Estimates for ideal, clean interfaces

According to ML-predicted r2SCAN+rVV10, P6_3/mmc Ru (10-10)/Im-3m Na (110) has a W_sep of 1.8 J m-2.

At the ML-predicted r2SCAN+rVV10 level, P2_1/c ZnAs2 (100)/Pnma SrH2 (100) shows a W_sep of 0.88 J m-2.

According to ML-predicted r2SCAN+rVV10, P6/mmm YGa2(10-11) on Pnma PdGe(101) has a W_sep of 2.23 J m-2.

According to ML-predicted r2SCAN+rVV10, I4/mcm V5Si3(110) on I4/mcm Mo5Si3(100) has a W_sep of 4.87 J m-2.

According to ML-predicted r2SCAN+rVV10, Pmmn Cu3Sn (100)/P6_3/mmc Zr (0001) has a W_sep of 3.3 J m-2.

At the ML-predicted r2SCAN+rVV10 level, P-3m1 Pr2O3 (0001)/I-42d CuInS2 (110) shows a W_sep of 0.89 J m-2.

At the ML-predicted r2SCAN+rVV10 level, Cmce CoGe2 (201)/I4/mcm Hf2Si (211) shows a W_sep of 3.21 J m-2.

According to ML-predicted r2SCAN+rVV10, P6_3/mmc LiO (0001)/P-3m1 TiS2 (0001) has a W_sep of 0.76 J m-2.

According to ML-predicted r2SCAN+rVV10, P-3m1 CaCd2As2 (0001)/Fm-3m Li3Sb (111) has a W_sep of 1.18 J m-2.

At the ML-predicted r2SCAN+rVV10 level, P4/mmm MnIr(110) on P21/c SrNb2O6(010) (remark: this method failed a lab check: work of separation) shows a W_sep of 1.48 J m-2.

At the ML-predicted r2SCAN+rVV10 level, Pa-3 CuS2 (100)/I4_1/amd Mo2N (001) shows a W_sep of 2.73 J m-2.

At the ML-predicted r2SCAN+rVV10 level, R-3c Ni3C (01-12)/R-3c NaNO3 (0001) (remark: this method failed a lab check: work of separation) shows a W_sep of 0.72 J m-2.

At the ML-predicted r2SCAN+rVV10 level, P6_222 NbSi2 (10-10)/P6_3/mmc Ta3AlC2 (0001) shows a W_sep of 4.22 J m-2.

According to ML-predicted r2SCAN+rVV10, R-3m PdCoO2 (0001)/P4/nmm BiOI (001) (remark: this method failed a lab check: work of separation) has a W_sep of 1.4 J m-2.

According to ML-predicted r2SCAN+rVV10, P6_3/mmc V2AlC (0001)/Fd-3m C (100) (remark: this method failed a lab check: work of separation) has a W_sep of 5.64 J m-2.

At the ML-predicted r2SCAN+rVV10 level, P6/mmm AlB2 (0001)/Fm-3m HgPo (100) shows a W_sep of 1.38 J m-2.

According to ML-predicted r2SCAN+rVV10, P6_3/mmc Ta3AlC2 (0001)/I-42d AgInSe2 (103) (remark: this method failed a lab check: work of separation) has a W_sep of 2.74 J m-2.

At the ML-predicted r2SCAN+rVV10 level, Zr (0001)/polar orthorhombic hafnia-type HfO2 (110) (remark: this method failed a lab check: a work of adhesion's change between two substrates) shows a W_sep of 2.43 J m-2.

According to ML-predicted r2SCAN+rVV10, P2_1/m NbSe3 (001)/F-43m CdSe (110) (remark: this method failed a lab check: work of separation) has a W_sep of 0.33 J m-2.

According to ML-predicted r2SCAN+rVV10, Hf (0001)/MgAl2O4 (001) (remark: this method failed a lab check: a work of adhesion's change between two substrates) has a W_sep of 1.29 J m-2.

At the ML-predicted r2SCAN+rVV10 level, Fm-3m Cu (100)/P2_1/m ZrTe3 (001) shows a W_sep of 1.28 J m-2.

At the ML-predicted r2SCAN+rVV10 level, P-31c Ti6O (0001)/P6/mmm YCu5 (0001) shows a W_sep of 4.34 J m-2.

At the ML-predicted r2SCAN+rVV10 level, Pm-3m HfRu (100)/P6_3/mmc Hf (10-11) shows a W_sep of 5.69 J m-2.

According to ML-predicted r2SCAN+rVV10, P4_2/mnm CrO2 (101)/Pmmn TaNi3 (100) has a W_sep of 3.3 J m-2.

At the ML-predicted r2SCAN+rVV10 level, R-3m Bi2Te2S (0001)/P6_3/mmc GaS (0001) shows a W_sep of 0.2 J m-2.

At the ML-predicted r2SCAN+rVV10 level, Ru (0001)/AlF3 (11−20) (remark: this method failed a lab check: a work of adhesion's change between two substrates) shows a W_sep of 0.36 J m-2.

According to ML-predicted r2SCAN+rVV10, I4/mcm Fe2B (001)/P6_3/mmc Zn (0001) has a W_sep of 3.12 J m-2.

At the ML-predicted r2SCAN+rVV10 level, Pt (001)/MoO2 (100) (remark: this method has passed no lab check, and failed one on pairs that react) shows a W_sep of 2.03 J m-2.

According to ML-predicted r2SCAN+rVV10, P-3m1 TiSe2(0001) on Fd-3m Fe3O4(111) has a W_sep of 1.71 J m-2.

At the ML-predicted r2SCAN+rVV10 level, Fd-3m Pd13Te3 (100)/Im-3m Ta (100) shows a W_sep of 5.45 J m-2.

According to ML-predicted r2SCAN+rVV10, Fe (110)/YAlO3 (100) (remark: this method failed a lab check: a work of adhesion's change between two substrates) has a W_sep of 1.75 J m-2.

At the ML-predicted r2SCAN+rVV10 level, I4/mmm VNi3 (001)/Fm-3m K2PdCl6 (111) (remark: this method failed a lab check: work of separation) shows a W_sep of 1.94 J m-2.